Estimates, from a fitted model

# ML-estimated heat of formation [eV atom⁻¹]; ML-estimated Debye temperature [kelvin]; ML-estimated modulus of compression [gigapascals]; ML-estimated thermal conductivity [W/(m K)]; ML-estimated linear coefficient of thermal expansion [10⁻⁶ K⁻¹]
Sb3P3H2O13 is -1.89 307 34.5 1.93 16.4
CuTi1.77Co0.23S4 is -1.18 365 99 1.40 12.7
K5Mg2H9 (potassium magnesium hydride) is -0.33 394 20.7 4.11 27.1
Mo2N3 (molybdenum nitride) is -0.33 631 308 33.0 6.6
Na3LaBr6 (sodium lanthanum bromide) is -2.01 168 17.6 0.68 32.8
Zr0.05Hf0.95N1.33 (zirconium hafnium nitride) is -1.80 466 232 4.21 7.6
Mg(FeS2)2 is -0.83 337 64 3.84 11.1
intermetallic LiNd is -0.01 194 25.2 19.5 19.9